Estimates from a network trained on simulations for real and hypothetical materials.

At the ML-DFT-r2SCAN level, melt-quenched amorphous MgO/Sc2O3-doped SiO2 (9.7 mol% MgO and 7.5 mol% Sc2O3) (remark: a learned potential made the glass) shows a predicted Eg including tail states of 4.43 eV.
According to ML-DFT-r2SCAN, the (0001) face of trigonal Cd2Hf2N (P-3m1, trigonal) has a work function φ of 4.30 eV.
At the ML-r2SCAN+rVV10 level, TiAl(101) on Ga2O3(01−12) (corundum structure) (remark: this method failed a lab check) shows an interfacial cleavage energy of 2.50 J m-2.
According to ML-r2SCAN+rVV10, a film of hexagonal Dy(10-10) on monoclinic TaTe2(20-1) (remark: this method failed a lab check) has a work of separation (WoS) of 2.05 J m-2.
According to ML-DFT-r2SCAN, cubic Ti2PdS4 (Fd-3m, cubic) has a bulk modulus B of 101 GPa.
At the ML-DFT-r2SCAN level, Sr in Ru at 800 K shows a free energy of solute segregation to grain boundaries of -1.65 eV.
At the ML-DFT-r2SCAN level, a-Fe70Si22Pt8 (remark: a learned potential made the glass) shows an energy of formation from the elements of -0.11 eV per atom.
At the ML-DFT-r2SCAN level, the amorphous ZrO2/crystalline NbTiN2 interface, with 2 O/nm² at the interface (remark: a learned potential made the glass; this method failed a lab check) shows an effective work function of 4.19 eV.